Machine-learning estimates, not calculations

HfZrO4 [Pc], Mg_Hf-V_Hf complex, an ordered alloy by ML-predicted HSE06 → complex binding energy, Mg_Hf(-2) + v_Hf(0) → Mg_Hf–v_Hf(-2) 0.75 eV
HfO2 [Pca21], nearest-neighbour pair of a single O interstitial and a single W atom replacing Hf by ML-estimated HSE06 → binding energy for W_Hf(+1) + O_i(-2) → W_Hf–O_i(-1) 0.71 eV